formula	theory	remark	unrelaxed work of separation [J/m²]
a-ZrO2 with a crystalline Ta3Ru overlayer	ML-DFT (r2SCAN)	a learned potential made the glass	3.65
a-HfSiO4 with a SbOs overlayer, interfacial oxygen 2 nm⁻²	ML-DFT (r2SCAN)	a learned potential made the glass	0.63
NiTc on amorphous Al2O3	ML-DFT (r2SCAN)	a learned potential made the glass	1.72
a-ZrO2 with a BeTa overlayer, interfacial oxygen 4.5 nm⁻²	ML-DFT (r2SCAN)	a learned potential made the glass	3.50